Estimates for ideal, clean interfaces

estimated r²SCAN+rVV10 predicts that a film of cubic Pt(100) on tetragonal Cu2CdGeTe4(103) (remark: this method failed a lab check: work of separation) has a work per unit area to separate the interface into two free surfaces of 2.75 J m-2.
estimated r²SCAN+rVV10 predicts that a film of TiSi2(111) [Fddd] on hexagonal Ti(10-10) has a work per unit area to separate the interface into two free surfaces of 4.05 J m-2.
estimated r²SCAN+rVV10 predicts that a film of orthorhombic PdGe(101) on cubic Ir(110) has a work per unit area to separate the interface into two free surfaces of 4.01 J m-2.
estimated r²SCAN+rVV10 predicts that a film of cubic TiRe(100) on cubic YSb(100) has a work per unit area to separate the interface into two free surfaces of 3.58 J m-2.
estimated r²SCAN+rVV10 gives a film of orthorhombic IrGe(001) on orthorhombic PdSe2(001) (remark: this method failed a lab check: work of separation) a work per unit area to separate the interface into two free surfaces of 1.19 J m-2.
estimated r²SCAN+rVV10 gives a film of cubic FeNi3(100) on cubic Rb2SnCl6(100) (remark: this method failed a lab check: work of separation) a work per unit area to separate the interface into two free surfaces of 0.38 J m-2.
estimated r²SCAN+rVV10 gives a film of trigonal MgAl2C2(10-11) on monoclinic As2Te3(201) a work per unit area to separate the interface into two free surfaces of 0.63 J m-2.
estimated r²SCAN+rVV10 gives a film of hexagonal Mg(10-11) on cubic ZrOS(110) (remark: this method failed a lab check: work of separation) a work per unit area to separate the interface into two free surfaces of 1.14 J m-2.